Compound & Space group & Method & Formation enthalpy [eV/atom] \\
\hline
Cd2TeO5 & Pna21 & ML-r2SCAN & -1.25 \\
Al1 Co1 Hf1 Ru1 & F$\bar{4}$3m & ML-r2SCAN & -0.68 \\
Ba2LaPaN4 & P2/m & ML-r2SCAN & -1.39 \\
Ti2Ru5P & Pbam & ML-r2SCAN & -0.67 \\